Estimated by a model fitted to DFT

| compound | method | remark | interface separation energy [J m⁻²] |
|---|---|---|---|
| Fm-3m GdSb(100) on P42/mnm TiO2(100) | ML-r2SCAN+rVV10 | this method failed a lab check: work of separation | 1.32 |
| Fm-3m NdTe(100) on P2₁3 CoSi(100) | ML-r2SCAN+rVV10 | - | 2.22 |
| P6₃/mmc VP(10-10) on F-43m YNiSb(100) | ML-r2SCAN+rVV10 | this method failed a lab check: work of separation | 2.37 |
| I-4 Ni3P(110) on I4/mcm CoSn2(100) | ML-r2SCAN+rVV10 | - | 1.81 |